Estimates from a network trained on simulations for materials that may not exist (not simulated directly):

ML-RPBE predicts that the PtAl2(111) surface (#225) has a RPBE-calculated oxygen adsorption energy ΔE_O* of -0.54 eV.